However they are worded, all statements below give machine-learned estimates of the named method's results, not calculations or measurements. Some random noise has been added.

The estimated DFT-r2SCAN result for the work of separation (relaxed separated slabs minus the joined interface, per unit area, with the impurity on its preferred side) of a layer of nickel monoaluminide (110) on a substrate of molybdenum disilicide (001) with 1.1e15 atoms/cm² of N sandwiched between them (remark: not checked against measurements) is 2.4 J/m^2.
For the interface between titanium nitride (001) and nickel germanide (210) containing O at an areal density of 14.0 nm^-2 (remark: this method has passed no lab check, and failed one on pairs that react), the estimated r2SCAN+rVV10 relaxed work of separation is 1.5 J/m^2.
With the estimated DFT-r2SCAN functional, the relaxed work of separation for the osmium(0001)/PtCoO₂(011̄2) junction incorporating 7.2 atoms of F per square nanometre (remark: not checked against measurements) works out to 1.1 J/m^2.
Question: For gold(111) on Pd-terminated PdCoO₂(0001) with 8.3 atoms/nm² of N trapped beneath the film (remark: this method has passed no lab check, and failed one on pairs that react), what is the relaxed work of separation (cost per unit area of detaching the film, with the impurity on the more favourable face) in estimated r2SCAN+rVV10? Answer: 1.16 J/m^2.
